Estimates, from a fitted model

Columns: ML-estimated bandgap [eV]; ML-estimated total thermal conductivity [W/(m K)]; ML-estimated static dielectric constant; ML-estimated Young's modulus [GPa]
CsSnBr0.95F2.05 | 3.6 0.62 11.4 21
Na2Zn3(GeS4)2 | 3.2 1.64 8.5 45
Ba3Sb2Se7 | 1.4 0.65 21.0 43
MgSnAs2 | 1.1 5.6 12.1 60
Cu3I2O2 | 1.3 1.79 8.3 36
LaCeB3IO7 | 3.5 2.82 9.8 100
DyH3(CO2)3 (R3m, rhombohedral) | 5.4 1.65 7.2 59
Li2GaAlS4 | 4.2 6.2 7.2 59
Li0.5Ge0.8Si0.2Pb1.75S4 | 2.1 0.62 33.7 42
In2GeS | 0.8 2.60 17.4 56
Sm4Ti(SO)4 | 1.1 1.50 27.8 120
Cd3As1.62P0.38 (P42/nmc, tetragonal) | 0.11 1.68 21.6 56
K2AgSnSe3.9S0.1 | 1.8 0.496 9.8 26
BaScFeS4 | 1.1 1.43 15.8 62
Rb2HfGe3Te9 | 0.69 0.473 15.0 24
NaCe2AgS4 | 1.9 1.25 14.6 67
B0.8Br0.2N | 4.5 15.9 4.67 74
Be5SiSn4Sb6As4 | 0.67 5.7 15.2 90
Nd1.97La0.03O3 | 4.8 2.71 22.2 130
Te0.1W2S3O0.9 | 1.8 23.2 12.3 100
OAs | 3.3 3.71 9.1 27
Ba3Sc2(PS4)4 | 2.9 1.05 10.5 41
Ag2Hg0.99Ba0.01SnS4 | 1.4 0.63 12.0 39
Rb0.9Tl0.1LuS2 | 3.6 1.96 11.5 73
ScRbSe2 | 2.4 1.99 13.1 66
Sr2MgO2F2 | 6.1 2.55 11.5 130
Bi1.03In0.97Se3 | 0.9 0.60 52 40
Li0.47Mg0.5Ga0.53Ge1.5N3 | 3.7 11.2 9.7 220
LaTlCdSe3 | 1.9 0.66 17.6 45
BaZn(GeO3)2 | 4.3 2.23 9.7 100
Cs4Ba2TeP2S8 | 3.0 0.54 8.7 25
Ca3Ba2(BrO2)2 | 5.3 1.79 12.6 76